Estimated by a model fitted to DFT

Task: estimate the ML-estimated r2SCAN+rVV10 result for Nb3B4(001) (Immm) on top of LuVO4(110) (I4_1/amd) (remark: this method failed a lab check: work of separation).
Answer: separation work 2.1 J m-2

Task: estimate the ML-estimated r2SCAN+rVV10 result for the CuAu(101)/TiO2-terminated SrTiO3(001) (cubic perovskite structure) interface (remark: this method failed a lab check: a work of adhesion's change between two substrates).
Answer: ideal work of separation (W_sep) 1.1 J m-2

Q: What does ML-estimated r2SCAN+rVV10 give for P63/mcm Hf5Si3(10-10) on Im-3m Nb(110)?
A: The separation work is 4.2 J m-2.

Q: What does ML-estimated r2SCAN+rVV10 give for P63/mmc Ru(10-11) on Pnma NiSi(111)?
A: The separation work is 5 J m-2.

Q: What does ML-estimated r2SCAN+rVV10 give for LaOCl(001) (P4/nmm) on top of PrScO3(101) (Pnma)?
A: The separation work is 0.7 J m-2.

Task: estimate the ML-estimated r2SCAN+rVV10 result for PrPt2(111) (Fd-3m) on top of CuAu(101) (P4/mmm).
Answer: separation work 2.8 J m-2

Q: What does ML-estimated r2SCAN+rVV10 give for P63/mmc Nb2GaC(0001) on P63/mmc WS2(0001) (remark: this method failed a lab check: work of separation)?
A: The separation work is 2 J m-2.

Q: What does ML-estimated r2SCAN+rVV10 give for R-3m PtCoO2(11-20) on I41/amd YSi2(001)?
A: The separation work is 3 J m-2.

Q: What does ML-estimated r2SCAN+rVV10 give for TaN(10-10) (P-62m) on top of ZrO2(100) (P4_2/nmc) (remark: this method failed a lab check: work of separation)?
A: The separation work is 3.3 J m-2.

Task: estimate the ML-estimated r2SCAN+rVV10 result for Lu(0001) (P6_3/mmc) on top of FeSi(100) (P2_13) (remark: this method failed a lab check: work of separation).
Answer: separation work 4.2 J m-2

Q: What does ML-estimated r2SCAN+rVV10 give for BiOCl(001) (P4/nmm) on top of Li2O(111) (Fm-3m)?
A: The separation work is 0.3 J m-2.

Task: estimate the ML-estimated r2SCAN+rVV10 result for TbHg(111) (Pm-3m) on top of W2B(101) (I4/mcm).
Answer: separation work 3.5 J m-2

Q: What does ML-estimated r2SCAN+rVV10 give for Ti2GaN(10-11) (P6_3/mmc) on top of WC(10-11) (P-6m2)?
A: The separation work is 3.6 J m-2.

Q: What does ML-estimated r2SCAN+rVV10 give for P6/mmm YSi2(10-11) on I-4 ZnGa2S4(100) (remark: this method failed a lab check: work of separation)?
A: The separation work is 0.6 J m-2.

Q: What does ML-estimated r2SCAN+rVV10 give for Zr2Ni(101) (I4/mcm) on top of Cd(0001) (P6_3/mmc)?
A: The separation work is 2.4 J m-2.

Task: estimate the ML-estimated r2SCAN+rVV10 result for PdSi(011) (Pnma) on top of MgAl2C2(0001) (P-3m1) (remark: this method failed a lab check: work of separation).
Answer: separation work 2.1 J m-2

Q: What does ML-estimated r2SCAN+rVV10 give for P63/mmc C(0001) on F-43m AlSb(110) (remark: this method failed a lab check: work of separation)?
A: The separation work is 0.2 J m-2.

Q: What does ML-estimated r2SCAN+rVV10 give for P-6m2 ZrTe(10-11) on Fd-3m ScNi2(110)?
A: The separation work is 3.1 J m-2.

Task: estimate the ML-estimated r2SCAN+rVV10 result for KTbS2(10-14) (R-3m) on top of WSe2(0001) (P6_3/mmc).
Answer: separation work 0.3 J m-2

Q: What does ML-estimated r2SCAN+rVV10 give for Ti(0001) on Ti-ended Ti3SiC2(0001) (312 MAX structure) (remark: this method has passed no lab check, and failed one on pairs that react)?
A: The ideal work of separation (W_sep) is 4.1 J m-2.

Task: estimate the ML-estimated r2SCAN+rVV10 result for TiSi2(021) (Cmcm) on top of Ca2PI(0001) (R-3m) (remark: this method failed a lab check: work of separation).
Answer: separation work 0.2 J m-2

Q: What does ML-estimated r2SCAN+rVV10 give for Tc(0001) (P6_3/mmc) on top of TiSe2(0001) (P-3m1)?
A: The separation work is 1.6 J m-2.

Q: What does ML-estimated r2SCAN+rVV10 give for Fd-3m LaRh2(110) on Fm-3m LaMg3(100)?
A: The separation work is 2.9 J m-2.

Task: estimate the ML-estimated r2SCAN+rVV10 result for Pt2Si(100) (I4/mmm) on top of ZnS(10-10) (P6_3mc) [4H polytype] (remark: this method failed a lab check: work of separation).
Answer: separation work 1.2 J m-2

Task: estimate the ML-estimated r2SCAN+rVV10 result for Zr2Ni(110) (I4/mcm) on top of TiO2(101) (P4_2/mnm) (remark: this method failed a lab check: work of separation).
Answer: separation work 3.3 J m-2

Task: estimate the ML-estimated r2SCAN+rVV10 result for Nb3Au(110) (Pm-3n) on top of Ru7B3(11-20) (P6_3mc).
Answer: separation work 5.4 J m-2

Task: estimate the ML-estimated r2SCAN+rVV10 result for P-3m1 SiTe2(0001) on P63/mmc Cr2AlC(10-10).
Answer: separation work 1.1 J m-2

Q: What does ML-estimated r2SCAN+rVV10 give for the K(110)/TiSi2(111) (C49 structure) interface (remark: this method has passed no lab check, and failed one on pairs that react)?
A: The ideal work of separation (W_sep) is 1 J m-2.

Task: estimate the ML-estimated r2SCAN+rVV10 result for W(111) (Pm-3n) on top of PtTe2(0001) (P-3m1).
Answer: separation work 2.9 J m-2

Q: What does ML-estimated r2SCAN+rVV10 give for the Pd(111)/Mo2B(101) (CuAl2 structure) interface (remark: this method has passed no lab check, and failed one on pairs that react)?
A: The ideal work of separation (W_sep) is 4.5 J m-2.

Q: What does ML-estimated r2SCAN+rVV10 give for W(100) (Pm-3n) on top of YH2(110) (Fm-3m)?
A: The separation work is 2.9 J m-2.

Task: estimate the ML-estimated r2SCAN+rVV10 result for P-43m Cu3VSe4(100) on Fm-3m AgCl(100).
Answer: separation work 0.9 J m-2